Estimated by a model fitted to DFT

Compound; Symmetry; System; Method; Result
zinc-blende GaP; F-43m; Be on Ga's site next to Sr on Ga's site; ML-predicted HSE06 hybrid DFT; pair binding energy (> 0 is attractive) for neutral pair from neutral constituents 0.89 eV
monoclinic zirconium dioxide; -; Sb-Be pair (Sb_{Zr}–Be_{i}); ML-estimated HSE06 hybrid DFT; pair binding energy (> 0 is attractive) for Fermi energy at mid-gap -0.18 eV
CuAu-I ordered InGaAs2; -; Fe-Te pair (Fe_{In}–Te_{As}), ordered arrangement of the alloy atoms; ML-HSE06 hybrid DFT; pair binding energy (> 0 is attractive) for Fermi energy at mid-gap 0.49 eV
diamond cubic Si; Fd-3m; P on Si's site next to Pd on Si's site; surrogate HSE06 hybrid DFT; pair binding energy (> 0 is attractive) for P_{Si} (q = +1) + Pd_{Si} (q = -1) + e⁻ ⇌ (P_{Si}–Pd_{Si}) (q = -1) 0.98 eV
HZO; Pc, #7; Ge-Cu pair (Ge_{Hf}–Cu_{i}), ordered arrangement of the alloy atoms; surrogate HSE06 hybrid DFT; pair binding energy (> 0 is attractive) for Ge_{Hf} (q = 0) + Cu_{i} (q = +2) ⇌ (Ge_{Hf}–Cu_{i}) (q = +2) 0.62 eV
beta-silicon nitride; P6_3/m, #176; As-Re pair (As_{N}–Re_{Si}); ML-estimated HSE06 hybrid DFT; pair binding energy (> 0 is attractive) for As_{N} (q = +1) + Re_{Si} (q = +2) ⇌ (As_{N}–Re_{Si}) (q = +3) -0.03 eV
InGaZnO4; P2/m; Hf on Zn's site next to Zn on Ga's site, an ordered alloy; ML-predicted HSE06 hybrid DFT; pair binding energy (> 0 is attractive) for Hf_{Zn} (q = +2) + Zn_{Ga} (q = -1) ⇌ (Hf_{Zn}–Zn_{Ga}) (q = +1) 0.79 eV
cubic scandia; -; Y-vacancy pair (Y_{Sc}–V_{Sc}); estimated HSE06 hybrid DFT; pair binding energy (> 0 is attractive) for Y_{Sc} (q = 0) + V_{Sc} (q = +1) ⇌ (Y_{Sc}–V_{Sc}) (q = +1) 0.38 eV
wurtzite AlN; P63mc; Be on Al's site next to interstitial Al; ML-predicted HSE06 hybrid DFT; pair binding energy (> 0 is attractive) for Fermi energy at mid-gap 3.8 eV
wurtzite GaN; P63mc; La on Ga's site next to interstitial vanadium (V, which isn't a vacancy); surrogate HSE06 hybrid DFT; pair binding energy (> 0 is attractive) for La_{Ga} (q = 0) + vanadium_{i} (q = +3) ⇌ (La_{Ga}–vanadium_{i}) (q = +3) 0.41 eV
α-quartz SiO2; P3221; F on O's site next to S on O's site; ML-estimated HSE06 hybrid DFT; pair binding energy (> 0 is attractive) for Fermi energy at the valence band edge -0.52 eV
bixbyite In2O3; Ia-3; Si on In's site next to Sr on In's site; surrogate HSE06 hybrid DFT; pair binding energy (> 0 is attractive) for Si_{In} (q = +1) + Sr_{In} (q = +1) ⇌ (Si_{In}–Sr_{In}) (q = +2) 0.82 eV
tungstenite (tungsten disulfide); P6_3/mmc, #194; Sb-Sr pair (Sb_{W}–Sr_{W}); ML-HSE06 hybrid DFT; pair binding energy (> 0 is attractive) for Sb_{W} (q = -1) + Sr_{W} (q = 0) ⇌ (Sb_{W}–Sr_{W}) (q = -1) 0.4 eV
zinc-blende SiGe; -; As-C pair (As_{Ge}–C_{Ge}), ordered arrangement of the alloy atoms; ML-predicted HSE06 hybrid DFT; pair binding energy (> 0 is attractive) for neutral pair from neutral constituents -0.02 eV
magnesium oxide; -; Cl-H pair (Cl_{i}–H_{i}); ML-predicted HSE06 hybrid DFT; pair binding energy (> 0 is attractive) for Fermi energy at the conduction band edge 0.05 eV
hexagonal boron nitride; -; In-Sc pair (In_{B}–Sc_{B}); ML-HSE06 hybrid DFT; pair binding energy (> 0 is attractive) for neutral pair from neutral constituents 0.22 eV
zinc oxide; -; Ag-Cu pair (Ag_{Zn}–Cu_{i}); ML-HSE06 hybrid DFT; pair binding energy (> 0 is attractive) for Ag_{Zn} (q = 0) + Cu_{i} (q = +1) ⇌ (Ag_{Zn}–Cu_{i}) (q = +1) 1.21 eV
baddeleyite-type hafnia; -; Re-H pair (Re_{Hf}–H_{i}); surrogate HSE06 hybrid DFT; pair binding energy (> 0 is attractive) for Re_{Hf} (q = +1) + H_{i} (q = +1) ⇌ (Re_{Hf}–H_{i}) (q = +2) -0.15 eV
hafnium silicate; I4_1/amd, #141; Cl-H pair (Cl_{i}–H_{i}); ML-predicted HSE06 hybrid DFT; pair binding energy (> 0 is attractive) for Cl_{i} (q = -1) + H_{i} (q = +1) ⇌ (Cl_{i}–H_{i}) (q = 0) 1.38 eV
zinc-blende GaAs; F-43m; Ga on As's site next to Li on Ga's site; ML-predicted HSE06 hybrid DFT; pair binding energy (> 0 is attractive) for Fermi energy at the conduction band edge -1.02 eV
4H-silicon carbide; P6_3mc, #186; Mo-Mn pair (Mo_{C}–Mn_{i}); ML-predicted HSE06 hybrid DFT; pair binding energy (> 0 is attractive) for neutral pair from neutral constituents 1.03 eV
θ-Al2O3; C2/m; C on Al's site next to interstitial Cl; ML-estimated HSE06 hybrid DFT; pair binding energy (> 0 is attractive) for C_{Al} (q = +1) + Cl_{i} (q = 0) ⇌ (C_{Al}–Cl_{i}) (q = +1) 1.57 eV
hexagonal germania; -; Te-Li pair (Te_{O}–Li_{i}); surrogate HSE06 hybrid DFT; pair binding energy (> 0 is attractive) for Te_{O} (q = +2) + Li_{i} (q = +1) ⇌ (Te_{O}–Li_{i}) (q = +3) -0.66 eV
diamond (carbon); -; Ba-Bi pair (Ba_{C}–Bi_{C}); ML-HSE06 hybrid DFT; pair binding energy (> 0 is attractive) for Ba_{C} (q = -2) + Bi_{C} (q = +1) ⇌ (Ba_{C}–Bi_{C}) (q = -1) 4.34 eV
sinoite (disilicon dinitride oxide); -; P-Li pair (P_{Si}–Li_{i}); surrogate HSE06 hybrid DFT; pair binding energy (> 0 is attractive) for neutral pair from neutral constituents 3.75 eV
rhombohedral LaAlO3; R-3c; interstitial C next to interstitial Mn; ML-predicted HSE06 hybrid DFT; pair binding energy (> 0 is attractive) for C_{i} (q = -2) + Mn_{i} (q = -1) ⇌ (C_{i}–Mn_{i}) (q = -3) 0.61 eV
tetragonal SrTiO3; I4/mcm; Cl on O's site next to a vacancy of Ti; ML-estimated HSE06 hybrid DFT; pair binding energy (> 0 is attractive) for Cl_{O} (q = +1) + V_{Ti} (q = -2) ⇌ (Cl_{O}–V_{Ti}) (q = -1) 1.26 eV
zinc-blende CdTe; F-43m; Cl on Te's site next to Zn on Cd's site; ML-HSE06 hybrid DFT; pair binding energy (> 0 is attractive) for Cl_{Te} (q = +1) + Zn_{Cd} (q = 0) ⇌ (Cl_{Te}–Zn_{Cd}) (q = +1) 0.06 eV
rutile tin dioxide; -; Cd-La pair (Cd_{Sn}–La_{Sn}); estimated HSE06 hybrid DFT; pair binding energy (> 0 is attractive) for Cd_{Sn} (q = 0) + La_{Sn} (q = 0) ⇌ (Cd_{Sn}–La_{Sn}) (q = 0) 1.12 eV
wurtzite beryllium oxide; P6_3mc, #186; Hf-Ni pair (Hf_{Be}–Ni_{Be}); ML-predicted HSE06 hybrid DFT; pair binding energy (> 0 is attractive) for neutral pair from neutral constituents 3.07 eV